crystal  symmetry  method  ħω_p (intraband, unscreened) [eV]
Al2MgAu4Zn3  P-4m2  ML-r2SCAN meta-GGA  7.1
monoclinic Y₄CTe₂S  P2/m  ML-r2SCAN+rVV10  2.6